Rough figures, taken from calculations and perturbed at random.

In this work, the barrier height for electrons going from the bottom layer to the top layer for a CdI2/MoSSe heterobilayer at the approximate r²SCAN+rVV10 with HSE06 band edges level is about -0.55 eV.
The approximate r²SCAN+rVV10 with HSE06 band edges value of the barrier height for electrons going from the bottom layer to the top layer for a GeBi2Te4/SnS2 heterobilayer is about 0.1 eV.
Note on an InOCl/SnO heterobilayer: barrier height for electrons going from the bottom layer to the top layer with approximate r²SCAN+rVV10 with HSE06 band edges is about -2.65 eV.
Using approximate r²SCAN+rVV10 with HSE06 band edges, we find that the barrier height for electrons going from the bottom layer to the top layer for PtTe2 on PtSeS (remark: unreliable, as it has next to no gap) is about 0.55 eV.
For a system consisting of a LaOBr/GaSe heterobilayer, the approximate r²SCAN+rVV10 with HSE06 band edges barrier height for electrons going from the bottom layer to the top layer is 1.0 eV.
The predicted barrier height for electrons going from the bottom layer to the top layer for CH on MoTeS (remark: unreliable, as it has next to no gap), using approximate r²SCAN+rVV10 with HSE06 band edges, is 3.86 eV.
